Values estimated by a neural network (not first-principles results):

We ran ML-HSE06 on BaCr<sub>2</sub>(TeO<sub>3</sub>)<sub>4</sub> in P2/m and found that its predicted VBM–CBM gap is 4.06 eV.
When BiAl₃Te₆ in C2, no. 5 is calculated with ML-HSE06, the predicted VBM–CBM gap is 1.77 eV.
We ran ML-HSE06 on Sr3Ca5Te8 in Pa-3 and found that its predicted VBM–CBM gap is 2.63 eV.
When Sr<sub>7</sub>As<sub>2</sub>RuPbN<sub>6</sub> in Pna2<sub>1</sub> is calculated with ML-HSE06, the predicted VBM–CBM gap is 1.35 eV.